Surrogate-model predictions (not first-principles results):

ML-r²SCAN run on non-crystalline Si0.89Ti0.11O1.66N0.226 (remark: a learned potential made the glass) finished: formation energy = -2.7 eV/atom
ML-r2SCAN+rVV10 run on CdZnSe2 (I-42d) finished: bulk modulus = 61 GPa
ML-HSE06 on a learned potential's paths run on SrCu2SnSe4 (Ama2), interstitial Sr (Sr_i) diffusion, ion charge: 2, path: the easiest finished: migration barrier = 0.9 eV
ML-r²SCAN run on α-Ga2O3 (11-20)/NbS interface finished: interface energy = -1.0 J/m²
ML-r2SCAN+rVV10 with HSE06 band edges run on monolayer ZrNCl on Ir(111) (remark: this method failed a lab check) finished: electron barrier = 0.5 eV
ML-r2SCAN+rVV10 with HSE06 band edges run on cubic PrH2 (111)/stannite-type Cu2CdGeTe4 (110) contact (remark: this method failed a lab check; 4f levels left out) finished: electron barrier = 0.1 eV
ML-HSE run on Mg5Os6Ru4O30 (P2_1/m) finished: estimated band gap = 0.0 eV
ML-r2SCAN+rVV10 with HSE06 band edges run on tetragonal NaMgAs (001) on top of cubic YN (100) finished: valence offset (film less substrate) = 0.1 eV
ML-r²SCAN run on non-crystalline Si0.55Y0.23Mg0.22O0.885N0.52 (remark: a learned potential made the glass) finished: formation energy = -2.4 eV/atom
ML-r²SCAN run on La5Ir2In2 (Cmc21) finished: plasma frequency = 2.0 eV
ML-r²SCAN run on LaNiCuGa5 (Imm2) finished: plasma frequency = 4.8 eV
ML-DFT-LDA run on Co4Sn5 (P-3m1) finished: shear modulus = 70 GPa
ML-r2SCAN+rVV10 run on film of tetragonal Bi2O2Se (101) on tetragonal InGaSb2 (100) [zincblende (110)] (remark: this method failed a lab check) finished: work of separation = 0.5 J/m²
ML-RPBE run on IrAl (P2_13), (210) slab finished: adsorption energy of O by RPBE = -0.5 eV
ML-r2SCAN+rVV10 run on La6In2O (Fm-3m), (111) surface finished: surface energy = 0.9 J/m2
ML-r2SCAN with HSE06 band edges run on O-terminated diamond (110)/W interface (remark: this method failed a lab check) finished: electron barrier = 3.2 eV
ML-r²SCAN run on Mg6Pt5Ga (P2/m) finished: shear modulus = 48 GPa
ML-r2SCAN+rVV10 with HSE06 band edges run on CuP10 (P-1), Si replacing P (Si_P) (remark: further charges may be stable) finished: transition level above valence band (0/-1) = 0.5 eV
ML-r²SCAN run on CsKV2CuO7 (P-1), (010) slab finished: surface energy = 0.3 J/m2
ML-r²SCAN run on RbSc2Ti3N6 (P6_3/mmc) finished: energy of formation = -1.7 eV/atom
ML-r²SCAN run on solid solution of fluorine in silver at a temperature of 750 K finished: free energy of segregation to grain boundaries = -0.6 eV
ML-r2SCAN with HSE06's shift run on amorphous Al51Bi49 oxynitride with 47% N (remark: a learned potential made the glass; this method failed a lab check) finished: estimated Tauc gap = 2.7 eV
ML-HSE run on K2SnO3 (Cmcm), Sb replacing Sn (Sb_Sn) (remark: further charges may be stable) finished: transition level above valence band (+1/0) = 3.3 eV
ML-r2SCAN+rVV10 run on monolayer WSe2 on Zn(0001) finished: unrelaxed work of separation = 0.4 J/m²